Estimated by a model fitted to DFT

surrogate r2SCAN+rVV10 predicts that CoGe(100) grown on NaHF2(11-20) (remark: this method failed a lab check: work of separation) has a separation work of 0.44 J m⁻².
surrogate r2SCAN+rVV10 gives BeSe(100) grown on SiO2(001) (P41212) a separation work of 2.93 J m⁻².
surrogate r2SCAN+rVV10 gives SrPd5(0001) grown on CuNbO3(021) (remark: this method failed a lab check: work of separation) a separation work of 1.46 J m⁻².
surrogate r2SCAN+rVV10 predicts that AlP(110) grown on Ag2MoO4(110) has a separation work of 1.57 J m⁻².
surrogate r2SCAN+rVV10 predicts that CuAu(101)/scheelite-structured BaWO4(101) (remark: this method failed a lab check: a work of adhesion's change between two substrates) has an ideal work of separation (W_sep) of 0.51 J m⁻².
surrogate r2SCAN+rVV10 predicts that Fd-3m Ti2C(100) on Pm-3m TiIr3(100) has a separation work of 4.94 J m⁻².
surrogate r2SCAN+rVV10 gives Fm-3m Li2S(111) on P63mc InN(0001)B a separation work of 1.37 J m⁻².
surrogate r2SCAN+rVV10 predicts that Ca(001)/scheelite-structured LiYF4(112) (remark: this method failed a lab check: a work of adhesion's change between two substrates) has an ideal work of separation (W_sep) of 0.64 J m⁻².